## MgSiAs2 in I-42d
ML-r²SCAN+rVV10 results
directionally averaged lattice thermal conductivity κ_l at 300 K for a monoisotopic composition (Peierls–Boltzmann equation, r2SCAN): 20.4 W/m·K

## Ir(111) on La2SiO5(100) (X1 oxyorthosilicate structure)
ML-r²SCAN+rVV10 with HSE06 band edges results
Φ_Bn: 3.47 eV

## interface of GaSb with In0.25Al0.125Ga0.625As, (001) orientation, at the in-plane lattice constant of InAs0.5P0.5
ML-HSE06 + spin-orbit coupling results
remark: this method failed a lab check
E_c(In0.25Al0.125Ga0.625As) - E_c(GaSb): -0.71 eV

## Li2TiSbW2O10 in C2/c
ML-r²SCAN results
remark: without LO-TO splitting
highest optical phonon frequency at Γ: 859 cm⁻¹